Please note that all values here are machine-learned estimates of the indicated method's results, not actual calculations or measurements. Some random noise has been added.

Result for the Se monovacancy as a nearest neighbour of B occupying one Mo site in monolayer MoSe2 (remark: all defects neutral), estimated HSE06 level, pairwise binding energy: about 2.0 eV.
The estimated HSE06 number for the pair dissociation energy (energy needed to split the neutral pair into isolated neutral defects) of the Ga-on-W substitution and the S_Se substitutional defect in adjacent positions in the bulk 2H-WSe2 lattice is 0.0 eV.
In estimated HSE06, the defect-pair binding energy associated with Au on the Si sublattice paired with substitutional N on the C site at nearest-neighbour distance in SiC (F-43m) (remark: all defects neutral) is 2.51 eV.
With exchange and correlation described by estimated HSE06, the neutral complex binding energy for the nearest-neighbour pair of P at a site normally held by S and a vacancy left by a missing S atom in monolayer MoS2 is 1.7 eV.
Property: binding energy; system: a defect pair in β-Ga2O3 with an interstitial Na atom next to the B-on-Ga substitution (remark: all defects neutral); estimated HSE06 value: 1.7 eV.
The estimated HSE06 pair stabilization energy (energy saved by combining two neutral defects into a neutral complex) for the F-on-O substitution with the Te_O substitutional defect as its nearest neighbour in rutile TiO2 is -0.5 eV.
With exchange and correlation described by estimated HSE06, the neutral complex binding energy for the 1NN complex of a single Zr atom replacing Ga with the Pd_Ga substitutional defect in GaN is 1.3 eV.
Note that the estimated HSE06 binding energy (drop in energy from two distant neutral defects to one neutral pair) for a single Ba atom replacing B and Sn occupying one B site side by side in BN (P63/mmc) is 4.1 eV.
Within the estimated HSE06 approximation, the neutral binding energy (referenced to the two isolated neutral defects, positive if pairing is favoured) for an interstitial Nb atom in the first coordination shell of substitutional Li on the Ga site in wurtzite GaN takes the value 8.2 eV.
